## nitrogen in ruthenium at 850 K
ML-r²SCAN results
GB segregation free energy: -1.09 eV

## sulfur in aluminum at 800 K
ML-r²SCAN results
GB segregation free energy: -1.03 eV

## beryllium in tungsten at 600 K
ML-r²SCAN results
GB segregation free energy: -1.86 eV

## gold in copper at 550 K
ML-r²SCAN results
GB segregation free energy: -0.33 eV

## carbon in platinum at 900 K
ML-r²SCAN results
GB segregation free energy: -0.31 eV

## Ca in Al at 650 K
ML-r²SCAN results
GB segregation free energy: -1.08 eV

## cadmium in copper at 650 K
ML-r²SCAN results
GB segregation free energy: -0.50 eV

## zinc in platinum at 450 K
ML-r²SCAN results
GB segregation free energy: 0.00 eV

## oxygen in iridium at 450 K
ML-r²SCAN results
GB segregation free energy: -1.44 eV

## chromium in titanium at 400 K
ML-r²SCAN results
GB segregation free energy: -0.18 eV

## hydrogen in aluminum at 500 K
ML-r²SCAN results
GB segregation free energy: -0.20 eV

## strontium in copper at 650 K
ML-r²SCAN results
GB segregation free energy: -1.96 eV